Task: estimate the ML-r2SCAN+rVV10 result for a two-layer TaNb$_2$Se$_3$ slab (remark: this method failed a lab check).
Answer: interfacial work of separation 0.458 J/m^2

Task: estimate the ML-r2SCAN+rVV10 result for a two-layer Cu$_2$As$_4$S$_3$Cl$_2$ slab (remark: this method failed a lab check).
Answer: interfacial work of separation 0.351 J/m^2

Q: What does ML-r2SCAN+rVV10 give for a two-layer LuCuSb$_2$Se$_6$ slab (remark: this method failed a lab check)?
A: The interfacial work of separation is 0.327 J/m^2.

Q: What does ML-r2SCAN+rVV10 give for bilayer GdPSe3 (remark: this method failed a lab check)?
A: The interfacial work of separation is 0.263 J/m^2.

Task: estimate the ML-r2SCAN+rVV10 result for bilayer RhFeBr3 (remark: this method failed a lab check).
Answer: interfacial work of separation 0.241 J/m^2

Task: estimate the ML-r2SCAN+rVV10 result for a two-layer ThNCl slab (remark: this method failed a lab check).
Answer: interfacial work of separation 0.422 J/m^2

Q: What does ML-r2SCAN+rVV10 give for a two-layer Nb$_3$SiTe$_6$ slab (remark: this method failed a lab check)?
A: The interfacial work of separation is 0.360 J/m^2.

Task: estimate the ML-r2SCAN+rVV10 result for bilayer CdC4N2H4Cl2 (remark: this method failed a lab check).
Answer: interfacial work of separation 0.323 J/m^2